Note: every value here is a machine-learned estimate of the named method's result; none was calculated or measured. Some random noise has been added.

For reference, the surrogate HSE binding energy (positive if they attract) (between neutral defects) for the Fe–Na complex (Feᵢ–Naᵢ) in GaInO₄Zn (P2/m, chemically ordered alloy) is 0.38 eV.
What does surrogate HSE give for the binding energy (positive if they attract) (between neutral defects) of O_S-C_S in 2H-MoS2? -0.1 eV.
For the binding energy (positive if they attract) (between neutral defects) of the P–Cr complex (P_{N}–Cr_{i}) in β-silicon nitride, surrogate HSE yields 1.1 eV.
Modelling a nitrogen–tungsten defect pair (N_{i}–W_{Ga}) in wurtzite gallium(III) nitride with surrogate HSE, one finds that the binding energy Eb (energy released on pairing) for neutral pair from neutral constituents is about 2.1 eV.
Note that the surrogate HSE binding energy (positive if they attract) (between neutral defects) for the (Ni(Al) + H(N)) complex in aluminum nitride is 2.4 eV.
Entry for a C-on-Ge substitution neighboring a C-on-O substitution in α-quartz germanium dioxide (#152): surrogate HSE binding energy (positive if they attract) (between neutral defects) = 2.0 eV.
For the Ruᵢ–V_O center in zircon-type ZrSiO₄, the binding energy (positive = bound) for neutral defects expected from surrogate HSE is about 3.11 eV.
The surrogate HSE data give the binding energy of the complex for neutral defects (positive means attraction) for a defect pair of substitutional sulfur on the oxygen site and interstitial chlorine in anatase titania as about 1.5 eV.
Evaluating the binding energy of the complex (positive means attraction) for neutral pair from neutral constituents for a nearest-neighbor Nb_C–Si_C pair in cubic diamond (C) with surrogate HSE gives -1.8 eV.
The surrogate HSE functional places the defect-pair binding energy (all species neutral, positive for attraction) for the nearest-neighbour configuration of a single Fe adatom and an adsorbed vanadium atom in MoS2 monolayer at about 2.1 eV.
The surrogate HSE number for the pairing energy (neutral defects, positive if bound) of the (Si(P)–Pd(i)) defect complex in 3C-GaP is 1.7 eV.
Within the surrogate HSE approximation, the Eb (neutral pair from neutral constituents, energy released on pairing) for Sb incorporated on the O sublattice adjacent to Sr incorporated on the Y sublattice in C-type yttrium oxide takes the value 1.4 eV.
The surrogate HSE pairing energy (neutral pair from neutral constituents, positive if bound) for Au on Hf's site next to vanadium on Hf's site in HfO2 (Pca21) is 4.28 eV.
For a complex of a single C atom replacing S and a single Hf atom replacing Mo at nearest-neighbour separation in MoS2 monolayer, we find the surrogate HSE binding energy (neutral pair relative to its separate neutral parts, positive if bound) to be 0.9 eV.
The predicted pairing energy for neutral defects (energy cost of separating the pair) for the (H_Se–Ruᵢ) defect complex in 2H-Se₂W (P6₃/mmc, #194), using surrogate HSE, is 2.0 eV.
Within surrogate HSE, the Eb (positive if bound) for neutral pair from neutral constituents for the Sb_La-C_i associate in hexagonal La2O3 (P-3m1) comes to 4.4 eV.
